As2HfSr (space group P6_3/mmc, hexagonal) by ML-r2SCAN+rVV10 → predicted energy gap 0.00 eV
Mg7Cd (space group P-6m2) by ML-r2SCAN+rVV10 → predicted energy gap 0.00 eV
Ta3V6Cr14Ni6Au3 (space group Amm2) by ML-r2SCAN → predicted energy gap 0.00 eV
Pd2Y13 (space group I4/m) by ML-r2SCAN → predicted energy gap 0.00 eV
CuIn2Se3S (space group P1) by ML-r2SCAN+rVV10 → predicted energy gap 0.00 eV
B12CuF16H38O12 (space group P-1, triclinic) by ML-r2SCAN+rVV10 → predicted energy gap 1.48 eV
Ag2HfO3 (space group P212121) by ML-r2SCAN → predicted energy gap 1.47 eV
AsV16O24 (space group P-1) by ML-r2SCAN → predicted energy gap 0.00 eV